Values estimated by a neural network for known or invented materials (not calculations):

Within ML-r2SCAN with HSE06 band edges, CdTe(001) with a NbB overlayer (remark: this method failed a lab check) is found to have a barrier height Φ_Bn of 0.52 eV. SrMg4Sn2(100) (P42/mnm, no. 136) was studied in ML-r²SCAN, where its specific surface energy equals 0.72 J/m². an Ir3Ti/HfO2 stack, interfacial oxygen 2 nm⁻² was studied in ML-r²SCAN (remark: a learned potential made the glass; this method failed a lab check), where its Φ_m,eff equals 4.68 eV. MgRu4Ga (P4/mmm, no. 123) was studied in ML-r²SCAN, where its E_f equals -0.05 eV atom⁻¹. NaYThO4 (Pnma) was studied in ML-HSE, where its predicted electronic band gap equals 5.31 eV. amorphous Sb9Ge6Se85 was studied in ML-r2SCAN+rVV10 (remark: a learned potential made the glass), where its mass density (ρ) equals 4.44 g/cm³. Within ML-HSE, Ag24Se8ClF7 (R3) is found to have a predicted electronic band gap of 0.98 eV. amorphous SiO2/HfO2 with an oxide layer of 50% La and 50% Sr was studied in ML-r²SCAN (remark: a learned potential made the glass; this method failed a lab check; the HfO2 is largely crystalline), where its V_th shift equals -0.957 V.